Properties predicted by machine learning for real and hypothetical materials (not simulated directly).

compound, method, remark, electron barrier [eV]
P6₃/mmc Zr (0001)/R3̄ ZnTiO₃ (0001) stack, ML-r2SCAN+rVV10 with HSE06 band edges, this method failed a lab check, 0.60
Fm3̄m Pd (111)/R3̄m RbTbSe₂ (0001) stack, ML-r2SCAN+rVV10 with HSE06 band edges, this method failed a lab check; 4f levels left out, 2.58
P42/nmc Nb4O5(100) on Fm-3m Li2O(111), ML-r2SCAN+rVV10 with HSE06 band edges, this method failed a lab check, 3.07
Pm3̄n W (100)/P6₃22 SrTa₄O₁₁ (101̄2) stack, ML-r2SCAN+rVV10 with HSE06 band edges, this method failed a lab check, 1.03
Fm3̄m ThSe (100)/P3̄m1 Ce₂N₂Se (011̄1) stack, ML-r2SCAN+rVV10 with HSE06 band edges, this method failed a lab check, 0.46
R-3c Zr3O(11-23) on R-3m B6As(10-11), ML-r2SCAN+rVV10 with HSE06 band edges, this method failed a lab check, 1.25
P42/mnm Ti2N(110) on Pnna GeAsSe(001), ML-r2SCAN+rVV10 with HSE06 band edges, this method failed a lab check, 1.29
I4/mmm WSi₂ (001)/Cmcm BaZnOS (010) stack, ML-r2SCAN+rVV10 with HSE06 band edges, this method failed a lab check, 0.73
Fm-3m Ag(111) on Pbam PbZrO3(001), ML-r2SCAN+rVV10 with HSE06 band edges, this method failed a lab check, 1.08
P6₃/mmc Pm (0001)/P4mm PbTiO₃ (100) stack, ML-r2SCAN+rVV10 with HSE06 band edges, this method failed a lab check; 4f levels left out, 0.17
Im-3m W(110) on Fm-3m NaI(100), ML-r2SCAN+rVV10 with HSE06 band edges, this method failed a lab check, 1.34
Fm3̄m Al (110)/F4̄3m AlAs (100) stack, ML-r2SCAN+rVV10 with HSE06 band edges, this method failed a lab check, 1.06